Surrogate-model predictions

crystal  symmetry  system  functional  remark  result
zinc-blende GaAs  F-43m  Ti-on-Ga substitution adjacent to S on the As sublattice  ML-HSE06  -  binding energy with pair and constituents neutral 0.3 eV
wurtzite ZnO  -  N at an O site next to substitutional Ni on the Zn sublattice  ML-HSE06  -  binding energy in the neutral charge state 0.37 eV
wurtzite BeO  P63mc  In substituting for Be beside C at an O site  ML-predicted HSE06  shallow levels aren't counted  +5/+4 level, VBM-referenced 0.21 eV
bulk 2H-MoS2  -  nearest-neighbor pair of a Cu_i interstitial and Si substituting for Mo  surrogate HSE06  -  pair binding energy for a Fermi level at the valence band's top 0.57 eV
tetragonal SrTiO3  -  substitutional La on the Sr site next to Mn substituting for Sr  surrogate HSE06  -  Fermi-level-dependent binding energy at the conduction band's bottom -0.01 eV
wurtzite AlN  P63mc  Mg at an Al site paired with Re on the Al site  ML-HSE06  -  energy lowering upon pairing, Mg_Al(0) + Re_Al(+2) → Mg_Al–Re_Al(+2) 1.14 eV
Y2O3  -  substitutional Hf on the Y sublattice diffusing with a Y vacancy [-2], bixbyite  surrogate HSE06  -  migration barrier 3.19 eV
monoclinic HfO2  -  interstitial Fe atoms with charge +2  ML-r2SCAN  -  long-range migration barrier 3.42 eV
monoclinic Ga2O3  -  fluorine substituting for oxygen paired with a F_i interstitial  ML-HSE06  -  binding energy in the neutral charge state 3.97 eV
4H-SiC  -  Pt on C's site next to Zn on Si's site  surrogate HSE06  -  binding energy for Pt_C(+1) + Zn_Si(-2) → Pt_C–Zn_Si(-1) 2.21 eV
fluorite calcium fluoride  -  complex of a vanadium interstitial defect and a Hf-for-Ca substitution  ML-HSE  shallow levels aren't counted  (+2/+1) defect level above the top of the valence band 6.79 eV
La2O3  P-3m1  Cl on interstitial sites carrying total charge +1, hexagonal  ML-estimated r2SCAN  -  migration barrier 1.13 eV
c-In2O3  -  Li_In-Mg_In complex  surrogate HSE06  shallow levels aren't counted  thermodynamic charge transition level (0/-1) from the valence band 1.24 eV
GaN  P63mc  Sn_int [0], wurtzite  ML-r2SCAN  -  long-range migration barrier 1.3 eV
cubic CdTe  -  Te atom at an interstitial site beside a Zr atom occupying a Cd site  ML-predicted HSE06  shallow levels aren't counted  +2/0 level, VBM-referenced 1.26 eV
rutile GeO2  P42/mnm  Si_O substitution beside a Br atom occupying an O site  ML-HSE06  -  binding energy (positive if they attract) (Br_O(+1) + Si_O(-1) → Br_O–Si_O(0)) 0.76 eV
rutile TiO2  P42/mnm  Zn atom occupying a Ti site paired with the Ti vacancy  estimated HSE06  -  binding energy for Zn_Ti(0) + v_Ti(0) → Zn_Ti–v_Ti(0) 0.69 eV
bixbyite Sc2O3  -  one Li atom in place of a host Sc atom with Li substituting for Sc as its nearest neighbour  ML-estimated HSE06  shallow levels aren't counted  -2/-4 level relative to the VBM 2.12 eV
HfZrO4  Pc  single Ca atom replacing Hf as a nearest neighbour of an extra Li atom between lattice sites, an ordered alloy  ML-predicted HSE06  shallow levels aren't counted  thermodynamic charge transition level (+1/-1) from the valence band 0.98 eV
hafnon, HfSiO4  -  Mn interstitial carrying total charge +3  surrogate HSE06  -  migration barrier 0.68 eV
bulk hexagonal BN  -  nearest-neighbor pair of an extra, interstitial Be atom and P replacing a N atom  ML-estimated HSE06  shallow levels aren't counted  ε(0/-2) measured down from the conduction band edge 0.19 eV
alpha-Al2O3  -  nearest-neighbor pair of substitutional N on the O sublattice and Be replacing an Al atom  estimated HSE06  shallow levels aren't counted  +1/0 ionization level above the VBM 2.02 eV
MgO  Fm-3m  complex of a single Cl atom replacing O and K on the Mg sublattice at nearest-neighbour separation  surrogate HSE06  -  fixed-charge binding energy for Cl_O(+1) + K_Mg(+1) → Cl_O–K_Mg(+2) 0.17 eV
germanium  -  Te on Ge's site next to interstitial K  estimated HSE06  shallow levels aren't counted  transition level above valence band (+3/+1) 0.47 eV
monoclinic ZrO2  -  Sr_Zr substitutional defect paired with one Mn atom in an interstitial position at nearest-neighbour distance  ML-HSE06  shallow levels aren't counted  ε(-1/-2) − E_V 3.93 eV
rutile SnO2  -  Li at a Sn site paired with substitutional Si on the Sn sublattice  ML-estimated HSE06  -  complex binding energy for total charge -2 0.77 eV
zinc-blende InP  -  interstitial nickel beside nitrogen substituting for phosphorus  ML-predicted HSE06  -  binding energy (positive if they attract) (N_P(0) + Ni_i(+1) → N_P–Ni_i(+1)) 0.19 eV
cuprite Cu2O  -  S replacing an O atom paired with the Cu vacancy  ML-predicted HSE06  -  neutral complex dissociation energy 1.34 eV
zinc-blende ZnSe  -  F_Se-Mn_i complex  surrogate HSE06  -  defect-pair binding energy for F_Se(+1) + Mn_i(+1) → F_Se–Mn_i(+2) 0.26 eV
InGaZnO4  P2/m  vacancy on the Ga site paired with the Zn vacancy, an ordered alloy  surrogate HSE06  -  binding energy when E_F lies at mid-gap 0.67 eV
WS2  -  interstitial Ta atoms in charge state 0, bulk 2H  ML-r2SCAN  -  kinetic barrier to long-range diffusion 1.4 eV
orthorhombic Si2N2O  -  Ba-on-Si substitution paired with Ti substituting for Si at nearest-neighbour distance  estimated HSE06  -  binding energy (attraction positive) for Ba_Si(-2) + Ti_Si(-1) → Ba_Si–Ti_Si(-3) -0.86 eV